A neutral vacancy on the Mn sublattice in Pd2MnAl [Fm-3m] (Mn-rich) was studied in ML-r²SCAN, where its formation enthalpy equals 1.23 eV. glassy S-Ga-Si-As (32 at.% Ga, 14 at.% Si and 10 at.% As, balance S) was studied in ML-r2SCAN+D3 (remark: a learned potential made the glass), where its predicted electronic gap not counting tail states equals 2.08 eV. Ca3Sb [Pm-3m] was studied in ML-r²SCAN, where its bulk modulus B_0 equals 32.8 GPa. Within ML-r2SCAN+U and HSE06, Fr2Cs2CrCoF12 [Fm-3m] is found to have a static dielectric constant of 6.03. FeAg2Rh3S6 [Cmce] was studied in ML-r2SCAN+rVV10, where its predicted bandgap energy equals 0.06 eV. Within ML-r²SCAN, ErNiBi(110) [F-43m] (from the bulk band edges) (remark: 4f levels left out) is found to have an E_vac − E_VBM of 3.61 eV. Within ML-r²SCAN, AuCrAl2 [R3m] is found to have a bulk modulus B_0 of 112 GPa. hexagonal Sr (10-10) on cubic YB12 (110), lattice match 2 was studied in ML-r2SCAN+rVV10 (remark: this method failed a lab check), where its ideal work of separation equals 2.42 J m-2. NiZn4(110) [I4/m] was studied in ML-GGA-PBEsol, where its surface formation energy equals 1.31 J m-2. TiWO4(010) [C2/m] was studied in ML-r²SCAN, where its surface formation energy equals 1.35 J m-2. Within ML-r2SCAN+rVV10 with HSE06 band edges, the cubic YSe (100)/half-Heusler YPtSb (110) interface, lattice match 3 (remark: this method failed a lab check) is found to have a φ_Bn of 0.75 eV. La2Ir4InMg3 [P-4m2] was studied in ML-r²SCAN, where its elastic shear modulus equals 30.7 GPa.